Properties predicted by machine learning for materials that may not exist (not simulated directly):

lutetium molybdenum oxide Lu2Mo3O12 (C2/m), vacancy on the oxygen sublattice (VO), in the growth regime where the defect forms most readily by ML-r2SCAN with HSE06 band edges (remark: further charges may be stable) -> formation energy (E_F = E_g/2) 0.48 eV
indium aluminum phosphide InAlP2 (I-42d), tin at the aluminum position (SnAl), in the growth regime where the defect forms most readily by ML-r2SCAN with HSE06 band edges (remark: further charges may be stable) -> formation energy (E_F = E_g/2) 0.20 eV